Machine-learning estimates:

We ran ML-HSE06+SOC on the GaAsP (P content 37.5%)/GaAsP (P content 62.5%) heterojunction grown on GaAs(110) (remark: this method failed a lab check) and found that its CBO (GaAs0.375P0.625 − GaAs0.625P0.375) is 0.1 eV. We ran ML-DFT-r2SCAN on the (10-17) surface of NaRhO2 in R-3m (from the bulk band edges) and found that its IP is 3.6 eV. When a (103)-oriented tetragonal CaRhN surface in P4/mmm, #123 is calculated with ML-DFT-r2SCAN, the surface formation energy is 1.3 J m⁻². We ran ML-r²SCAN+rVV10 on monolayer WS2 on VN(100) and found that its work of adhesion W_adh for rigid separation is 0.6 J m⁻². When a (100)-oriented orthorhombic ScInO3 surface in Pnma, #62 (from the bulk band edges) is calculated with ML-DFT-HSE06, the IP is 7.3 eV. We ran ML-r²SCAN+rVV10 on monolayer WSe2 on NiSi2(110) and found that its work of adhesion W_adh for rigid separation is 0.4 J m⁻². We ran ML-r²SCAN+rVV10 on monoclinic Cu3Sb2P3Se9S4 in C2/m, #12 and found that its electron band mass is 0.7 m_e. We ran ML-r²SCAN+rVV10 with HSE06 band edges on the SmSF (001)/hafnium silicate (100) heterointerface (remark: 4f levels left out) and found that its VBO (SmSF − HfSiO4) is 2.3 eV.